Estimated by a model fitted to DFT

ML-r²SCAN+rVV10 gives RbCaF3 (110) (Pm-3m) covered by SnO2 (110) (P42/mnm) a work of separation of 1.14 J/m².

ML-r²SCAN+rVV10 predicts that Ni3Sn4 (001) (C2/m) covered by In (110) (I4/mmm) has a work of separation of 1.5 J/m².

ML-r²SCAN+rVV10 gives Pmc21 AlGaN2(010) [wurtzite (10-10)] on Immm Li2PdO2(011) a work of separation of 1.93 J/m².

ML-r²SCAN+rVV10 gives KCl (110) (Fm-3m) covered by Sc3InN (111) (Pm-3m) (remark: this method failed a lab check: work of separation) a work of separation of 0.82 J/m².

ML-r²SCAN+rVV10 predicts that Nb3Te (111) (Pm-3n) covered by Sb2Te (0001) (P-3m1) has a work of separation of 2.39 J/m².

ML-r²SCAN+rVV10 predicts that CsH (100) (Fm-3m) covered by CaF2 (111) (Fm-3m) has a work of separation of 0.26 J/m².

ML-r²SCAN+rVV10 predicts that Ba2NF (0001) (R-3m) covered by V3Sb (111) (Pm-3n) (remark: this method failed a lab check: work of separation) has a work of separation of 1.36 J/m².

ML-r²SCAN+rVV10 predicts that HgCdO2 (010) (C2/m) covered by W (100) (Im-3m) (remark: this method failed a lab check: work of separation) has a work of separation of 3.8 J/m².